palladium monoselenide (P4_2/mbc), interstitial hydrogen atom (H(i)) by an ML model of the study of a defect (r²SCAN, against HSE06's band edges) (remark: further charges may be stable) => mid-gap defect formation energy in the most favourable chemical-potential limit 0.48 eV